Approximate values from a learned model for possibly hypothetical materials (not first-principles results).

Within ML-r2SCAN meta-GGA, the (3 1 -1) V$_{2}$PtTe$_{6}$ surface in #12 is found to have a WF of 4.96 eV.
The (10-10) surface of La2ZnN in P63/mmc was studied in ML-r2SCAN meta-GGA, where its WF equals 2.54 eV.